Surrogate-model predictions

Within estimated r²SCAN+rVV10, Fm-3m TaC(100) on Pnnm PtGe2(101) is found to have a work of separation of 1.97 J/m².
P63/mmc MnAs(10-10) on Im-3m V(100) was studied in estimated r²SCAN+rVV10, where its work of separation equals 3.19 J/m².
Within estimated r²SCAN+rVV10, Im-3m Nb(100) on Pmmn RuB2(110) is found to have a work of separation of 4.74 J/m².
Within estimated r²SCAN+rVV10, the monoclinic Nb$_6$C$_5$(11-1)/rock-salt PaN(111) interface is found to have a work of separation of 4.01 J/m².
the bcc Cr(100)/cubic V$_3$Sb(110) interface was studied in estimated r²SCAN+rVV10, where its work of separation equals 4.2 J/m².
the monoclinic Pd$_7$Se$_2$(10-1)/orthorhombic HfSi$_2$(010) interface was studied in estimated r²SCAN+rVV10, where its work of separation equals 4.09 J/m².
Within estimated r²SCAN+rVV10, the cubic NaBr(100)/hexagonal LaSeF(10-14) interface is found to have a work of separation of 0.45 J/m².
Within estimated r²SCAN+rVV10, the hexagonal SrPd$_5$(0001)/tetragonal Mo$_5$Si$_3$(101) interface is found to have a work of separation of 4.2 J/m².
P-3m1 Co2AlSi2(01-11) on Fm-3m PaAs(100) was studied in estimated r²SCAN+rVV10, where its work of separation equals 2.28 J/m².
Pt(001) on a corundum-type Ga$_2$O$_3$(0001) substrate was studied in estimated r²SCAN+rVV10 (remark: this method failed a lab check: a work of adhesion's change between two substrates), where its work of separation equals 1.34 J/m².
TiN(001) on Na2O(111) (antifluorite structure) was studied in estimated r²SCAN+rVV10 (remark: this method failed a lab check: a work of adhesion's change between two substrates), where its work of separation equals 0.42 J/m².
Within estimated r²SCAN+rVV10, the hexagonal Hf$_2$S(0001)/hexagonal NiSb(10-10) interface is found to have a work of separation of 2.95 J/m².
Within estimated r²SCAN+rVV10, Im-3m Mo(110) on P63/mmc Mo2GaC(10-12) is found to have a work of separation of 4.55 J/m².
Within estimated r²SCAN+rVV10, P63/mmc Nb2GaC(0001) on Cmcm FeAl6(001) is found to have a work of separation of 4.05 J/m².
Within estimated r²SCAN+rVV10, Fd-3m HfW2(111) on I4/mmm HfH2(101) is found to have a work of separation of 4.09 J/m².
the orthorhombic Li$_2$PdO$_2$(011)/monoclinic BaBiO$_3$(10-1) interface was studied in estimated r²SCAN+rVV10, where its work of separation equals 0.92 J/m².